Predictions of a model fitted to DFT for real and hypothetical materials (not first-principles results)

glassy Ga0.73Ge0.17Sn0.1 was studied in an ML model of a learned potential, where its density (d) equals 4.91 g/cm^3.